Neither calculated nor measured, every value below is a machine-learned model's estimate of what the named method would find. Some random noise has been added.

Q: What is the ML-predicted HSE06 hybrid DFT interstitial-to-cluster binding energy for Au at an interstitial site held at a vacant site bordered by four Se in substitutional positions in diamond-cubic Ge (Fd-3m) (remark: all defects neutral)? A: 1.9 eV.
The short answer is that the ML-predicted HSE06 hybrid DFT complex binding energy (positive if bound) for neutral defects for the lithium–oxygen complex (Li_Si–Oᵢ) in zinc-blende Si₀.₅Ge₀.₅ (F4̄3m, no. 216, chemically ordered alloy) is 1.4 eV.
Result for the platinum-nickel pair (Pt(i)–Ni(Ge)) in α-Ge, ML-predicted HSE06 hybrid DFT level, binding energy (positive if they attract) (between neutral defects): 1.5 eV.
Result for the complex formed by interstitial Ti and interstitial C in elemental silicon, ML-predicted HSE06 hybrid DFT level, binding energy (positive if they attract) (between neutral defects): 1.86 eV.
Next is the Zr_{i}–Ru_{i} pair in diamond cubic Si, where ML-predicted HSE06 hybrid DFT puts the binding energy E_b (energy cost of separating the pair) for neutral pair from neutral constituents at 0.7 eV.
For the Eb (neutral defects, positive means attraction) for gold on the silicon site complexed with manganese on the germanium site (AuSi–MnGe) in zinc-blende Si₀.₅Ge₀.₅ (an ordered alloy), the ML-predicted HSE06 hybrid DFT value is 1.06 eV.
For B on Ge's site next to Ba on Ge's site in diamond-cubic Ge (Fd-3m), the ML-predicted HSE06 hybrid DFT pair binding energy (positive = bound) for neutral pair from neutral constituents is 0.8 eV.
Question: For a pair made of a substitutional Al atom and Pd in an interstitial position in diamond cubic Si, what is the pairing energy (neutral defects, positive means attraction) in ML-predicted HSE06 hybrid DFT? Answer: 1.40 eV.
With exchange and correlation described by ML-predicted HSE06 hybrid DFT, the binding energy (positive if they attract) (between neutral defects) for P(Ge)-C(i) in zinc blende Si0.5Ge0.5 (modeled as an ordered alloy) is 1.6 eV.
